- Ni$_{2}$C (P4/mmm, No. 123), (110)-oriented surface: ML-RPBE adsorption energy of atomic sulfur at the GGA-RPBE level -1.3 eV